Estimated by a model fitted to DFT

Within estimated r2SCAN+rVV10, orthorhombic PtGe$_2$(010)/tetragonal Mo$_2$B(101) is found to have a work per unit area to separate the interface into two free surfaces of 3.34 J m-2. Within estimated r2SCAN+rVV10, tetragonal Ba$_2$TiSi$_2$O$_8$(100)/orthorhombic AlInN$_2$(010) [wurtzite (10-10)] is found to have a work per unit area to separate the interface into two free surfaces of 1.13 J m-2. R-3m TlBiS2(10-11) on R-3m RbHoS2(10-11) was studied in estimated r2SCAN+rVV10, where its work per unit area to separate the interface into two free surfaces equals 0.89 J m-2. B2 NdCd(110)/high-temperature BaSiO$_3$(001) was studied in estimated r2SCAN+rVV10 (remark: this method failed a lab check: work of separation), where its work per unit area to separate the interface into two free surfaces equals 0.95 J m-2. B2 PrCd(100)/tetragonal WB(001) was studied in estimated r2SCAN+rVV10, where its work per unit area to separate the interface into two free surfaces equals 3.1 J m-2. Within estimated r2SCAN+rVV10, Pm-3m YbIn(110) on F-43m DyNiSb(100) (remark: this method failed a lab check: work of separation) is found to have a work per unit area to separate the interface into two free surfaces of 1.93 J m-2. zinc-blende BN(100)/PbFCl-type LaSF(101) was studied in estimated r2SCAN+rVV10, where its work per unit area to separate the interface into two free surfaces equals 1.73 J m-2. Within estimated r2SCAN+rVV10, Chevrel-phase Mo$_3$Te$_4$(01$\bar{1}$2)/cubic K$_2$SnCl$_6$(110) (remark: this method failed a lab check: work of separation) is found to have a work per unit area to separate the interface into two free surfaces of 0.43 J m-2. Within estimated r2SCAN+rVV10, rutile-type IrO$_2$(101)/rhombohedral As(0001) is found to have a work per unit area to separate the interface into two free surfaces of 1.19 J m-2. cubic YMg(100)/orthorhombic K$_2$Se$_3$(110) was studied in estimated r2SCAN+rVV10 (remark: this method failed a lab check: work of separation), where its work per unit area to separate the interface into two free surfaces equals 3.47 J m-2. Within estimated r2SCAN+rVV10, B1 MgO(100)/orthorhombic CaZrO$_3$(100) is found to have a work per unit area to separate the interface into two free surfaces of 0.76 J m-2. Within estimated r2SCAN+rVV10, face-centered cubic Pt(111)/rhombohedral TlBiS$_2$(10$\bar{1}$1) (remark: this method failed a lab check: work of separation) is found to have a work per unit area to separate the interface into two free surfaces of 1.5 J m-2. I4/mcm Mo2B(001) on Pnma SrNbO3(100) was studied in estimated r2SCAN+rVV10, where its work per unit area to separate the interface into two free surfaces equals 2.73 J m-2. Within estimated r2SCAN+rVV10, Ni(111) in contact with BiOCl(001) (remark: this method failed a lab check: a work of adhesion's change between two substrates) is found to have a reversible work per unit area to separate the interface into two free surfaces of 0.52 J m-2. Within estimated r2SCAN+rVV10, hexagonal AuSn(10$\bar{1}$0)/trigonal Sc$_2$C(0001) is found to have a work per unit area to separate the interface into two free surfaces of 2.51 J m-2. Within estimated r2SCAN+rVV10, cubic PbSe(100)/orthorhombic BaCl$_2$(100) is found to have a work per unit area to separate the interface into two free surfaces of 0.28 J m-2. Within estimated r2SCAN+rVV10, P4/mmm NbIr(101) on Fm-3m YSe(100) is found to have a work per unit area to separate the interface into two free surfaces of 2.03 J m-2. cubic LaH$_2$(111)/monoclinic Ni$_3$Sn$_4$(001) was studied in estimated r2SCAN+rVV10, where its work per unit area to separate the interface into two free surfaces equals 1.72 J m-2. cubic YZn(100)/tetragonal InGaP$_2$(001) [zincblende (100)] was studied in estimated r2SCAN+rVV10 (remark: this method failed a lab check: work of separation), where its work per unit area to separate the interface into two free surfaces equals 2.72 J m-2. Within estimated r2SCAN+rVV10, antifluorite Ir$_2$P(110)/B2 PrCd(111) is found to have a work per unit area to separate the interface into two free surfaces of 3.38 J m-2. Within estimated r2SCAN+rVV10, tetragonal AgGaS$_2$(110)/3R-CuCrO$_2$(1$\bar{1}$02) is found to have a work per unit area to separate the interface into two free surfaces of 0.79 J m-2. TaN(10$\bar{1}$0) (P$\bar{6}$m2)/tetragonal AlInP$_2$(001) [zincblende (100)] was studied in estimated r2SCAN+rVV10 (remark: this method failed a lab check: work of separation), where its work per unit area to separate the interface into two free surfaces equals 0.68 J m-2. Within estimated r2SCAN+rVV10, CsCl-type PrMg(100)/tetragonal MnPd(101) is found to have a work per unit area to separate the interface into two free surfaces of 2.83 J m-2. rhombohedral NaLuS$_2$(0001)/cubic Ag$_2$O(110) was studied in estimated r2SCAN+rVV10, where its work per unit area to separate the interface into two free surfaces equals 1.46 J m-2.